Rb3Sc3HfSe8 (space group R-3m)
functional: ML-r²SCAN+rVV10
m*_DOS,h: 1.37 m0

Pd3GaNi12 (space group P4/mmm)
functional: ML-r2SCAN
μ0M: 0.554 T

AlCo2Ni4Ge3Mo6 (space group P-1)
functional: ML-r2SCAN
reflectance (λ = 450 nm): 56.7 %

LaOCl (001)/CaF2 (110), lattice match 2
functional: ML-r²SCAN+rVV10 with HSE06 band edges
conduction band step from CaF2 to LaOCl: -2.92 eV